Neither calculated nor measured, every value below is a machine-learned model's estimate of what the named method would find. Some random noise has been added.

Property: pair dissociation energy (energy needed to split the neutral pair into isolated neutral defects); system: the Na interstitial adjacent to Na at a site normally held by Si in Si; estimated HSE06 value: about 2.0 eV.
For reference, the estimated HSE06 binding energy for a vacant O site and a single Ni atom replacing In on neighbouring sites in bixbyite In2O3 (remark: all defects neutral) is 0.6 eV.
Q: What is the estimated r2SCAN bulk-to-interface segregation energy for As on the Si sublattice at the interface of Pd2Ge on SiGe(001) (remark: an idealized interface)? A: -0.65 eV.
If you need the bulk-to-interface segregation energy for Be on a host lattice site where ZrGe meets SiGe(001) (remark: an idealized interface), estimated r2SCAN gives -0.9 eV.
Density functional theory with estimated HSE06 puts the pair stabilization energy (energy saved by combining two neutral defects into a neutral complex) for a complex of Mo at an interstitial site and Na substituting for Ge at nearest-neighbour separation in Ge at about 2.3 eV.
Checked the estimated HSE06 neutral complex binding energy for the first-neighbour pair formed by an interstitial S atom and H at a site normally held by Ge in SiGe and got 3.5 eV.
The estimated r2SCAN+rVV10 work of separation after relaxation for Cd(0001) on V-ended aluminium diboride-type VB2(0001) with a sheet density of 7.4e14 N atoms per cm² between them (remark: this method has passed no lab check, and failed one on pairs that react) is about 1.22 J/m2.
In the estimated HSE06 description of the Pd_i defect adjacent to the Ag interstitial in SrTiO3 (I4/mcm) (remark: all defects neutral), the pair binding energy is 0.6 eV.
Estimated r2SCAN+rVV10 puts the work of separation for the Sn(100)/C54-type TiSi2(001) boundary decorated with 12.8 atoms of C per square nanometre (remark: this method has passed no lab check, and failed one on pairs that react) at about 1.0 J/m2.
Property: neutral-pair binding energy (positive when the pair is more stable than its separate neutral parts); system: the 1NN complex of a single H interstitial with Li on a host lattice site in Ge (Fd-3m); estimated HSE06 value: about 1.7 eV.
Note that the estimated r2SCAN segregation energy (final minus initial energy as the dopant leaves the semiconductor interior for the best interface site) for the O_i defect at the Si(111) face beneath a layer of PtGe (remark: an idealized interface) is -0.55 eV.
With the estimated r2SCAN+rVV10 functional, the relaxed work of separation for the Cr(110)/Zr-ended orthorhombic perovskite-type SrZrO3(101) interface after the addition of H at 0.33 monolayer coverage (remark: this method failed a lab check: a work of adhesion's change between two substrates) works out to about 1.6 J/m2.
For reference, the estimated r2SCAN solute segregation energy (energy with the dopant at its preferred interface site less that with it in the semiconductor) for As occupying one Si site at the interface that Si(001) forms with ScNi (remark: an idealized interface) is -1.6 eV.
As for Sb substituting for Ge at the interface between PdCu and Ge(001) (remark: an idealized interface), the segregation energy per atom (most stable interface position minus a position inside the semiconductor) with estimated r2SCAN comes out at -1.0 eV.
Using estimated HSE06, we find that the defect-pair binding energy for a defect pair in monolayer WS2 with Cl substituting for S next to the W monovacancy (remark: all defects neutral) is 2.29 eV.
Method: estimated HSE06; property: complex binding energy (sum of the two neutral formation energies minus that of the neutral pair); structure: a single Bi atom replacing Sc directly beside Sb at a site normally held by Sc in bixbyite Sc2O3; value: 0.6 eV.
For a system consisting of Ru(0001) in contact with HfO2(111) (baddeleyite structure) across an interface containing 7.2e14 H atoms per square centimetre (remark: this method failed a lab check: a work of adhesion's change between two substrates), the estimated r2SCAN+rVV10 interfacial work of separation is 0.9 J/m2.
With the estimated HSE06 functional, the pair binding strength (energy by which the neutral pair lies below its separate neutral constituents) for α-Al2O3 with the B_Al substitutional defect sitting right next to a single Si atom replacing O works out to about 2.5 eV.
